At the ML-r2SCAN meta-GGA level, the HfNi2Ga–AlGaN2(000-1) interface shows an interface energy per unit area of 0.52 J/m^2.
According to ML-r2SCAN meta-GGA, the Zr3Co–AlP(001) interface has an interface energy per unit area of -0.38 J/m^2.
At the ML-r2SCAN meta-GGA level, the GdSi2–α-Ga2O3(0001) interface shows an interface energy per unit area of -3.58 J/m^2.
According to ML-r2SCAN meta-GGA, the V3Rh–AlAs(001) interface has an interface energy per unit area of 1.12 J/m^2.
At the ML-r2SCAN meta-GGA level, ScIr2 on GaN(0001) shows an interface energy per unit area of 0.74 J/m^2.
According to ML-r2SCAN meta-GGA, the HfGe2–AlGaAs2(110) interface has an interface energy per unit area of 0.68 J/m^2.
At the ML-r2SCAN meta-GGA level, VNi2 on AlAs(110) shows an interface energy per unit area of 1.05 J/m^2.
According to ML-r2SCAN meta-GGA, the Pt3Zn–Ge(100) interface has an interface energy per unit area of -0.33 J/m^2.
According to ML-r2SCAN meta-GGA, ZrRu2 on c-BN(001) has an interface energy per unit area of 3.18 J/m^2.
At the ML-r2SCAN meta-GGA level, MoIr3 on GaN(10-10) shows an interface energy per unit area of 2.44 J/m^2.
According to ML-r2SCAN meta-GGA, the RhSi–SiGe(100) interface has an interface energy per unit area of 1.26 J/m^2.
At the ML-r2SCAN meta-GGA level, the HfSi–CdTe(001) interface shows an interface energy per unit area of 0.89 J/m^2.
According to ML-r2SCAN meta-GGA, the Nb3In–3C-SiC(110) interface has an interface energy per unit area of 1.66 J/m^2.
According to ML-r2SCAN meta-GGA, the ScRh3–BAs(001) interface has an interface energy per unit area of 0.27 J/m^2.
According to ML-r2SCAN meta-GGA, the Re–InAlP2(110) interface has an interface energy per unit area of 1.27 J/m^2.
At the ML-r2SCAN meta-GGA level, the Nb3Au2–BP(110) interface shows an interface energy per unit area of 1.22 J/m^2.